Estimates, from a fitted model

# ML-estimated thermal conductivity [W/(m K)]; ML-estimated mean atomic volume [Å³]
BaSiTe3 | 0.62 35.3
Ni<sub>4</sub>Ti<sub>3</sub>Sb<sub>4</sub> | 6.3 18.07
Ba<sub>3</sub>Si<sub>2</sub>P<sub>4</sub> | 1.8 28.0
TiTa<sub>4</sub>Te<sub>8</sub> | 1.5 25.5
Zn<sub>0.58</sub>Mg<sub>0.42</sub>Se | 3.9 23.9
BiLiTe<sub>2</sub> | 0.70 28.9
Ba0.82Sr0.18F2 | 3.1 18.94
Sr<sub>0.52</sub>Ba<sub>0.48</sub>SnO<sub>3</sub> | 3.8 13.53